crystal, functional, remark, result
"AlAs/AlAs₁₋ₓPₓ (x = 0.4375), (001) orientation, at the in-plane lattice constant of In₀.₆₂₅Al₀.₃₇₅As", ML-HSE06+SOC, this method failed a lab check, conduction band offset (AlAs₀.₅₆₂₅P₀.₄₃₇₅ relative to AlAs) -0.18 eV
In0.625Al0.25Ga0.125As/In0.5Ga0.5As on Zn0.875Cd0.125Se(001), ML-HSE06+SOC, this method failed a lab check, conduction band offset (In₀.₅Ga₀.₅As relative to In₀.₆₂₅Al₀.₂₅Ga₀.₁₂₅As) -0.14 eV